an ML model of the study of a defect (r²SCAN+rVV10, against HSE06's band edges) predicts that a nitrogen atom occupying a tin lattice site (N(Sn)) in orthorhombic SnO (space group Pmn2₁) (remark: further charges may be stable) has an energy of formation of the defect with the Fermi energy at the gap centre, in the growth limit that favours it of 3.80 eV.

ML-r2SCAN gives the interface between Fe₃Zr and a-SiO₂ (remark: a learned potential made the glass) a rigid work of separation of 2.36 J/m^2.

ML-HSE06 + SOC predicts that germanium/In₀.₀₆₂₅Ga₀.₉₃₇₅P₀.₃₁₂₅Sb₀.₆₈₇₅, coherently strained to (110)-oriented GaAs (remark: this method failed a lab check) has a valence band lineup (first layer measured from the second layer) of -0.18 eV.

ML-r2SCAN gives tetragonal Au₇NiBi₂ (space group P4̄m2) a ħω_p of 4.28 eV.

ML-HSE06 gives tetragonal K₂PtH₄ (space group P4₂/mnm) an electronic contribution to the dielectric constant of 2.75.

ML-r²SCAN+rVV10 gives CsSr2Ti6Bi10 (space group Fmmm) a shear elastic modulus of 17.2 GPa.

ML-r2SCAN gives tetragonal NbGaNiPt₉ (space group P4₂/mmc) a ħω_p of 2.95 eV.

ML-r2SCAN predicts that orthorhombic La₄Zn₄₀Ga₈Cu₃ (space group Pmm2) has a ħω_p of 3.85 eV.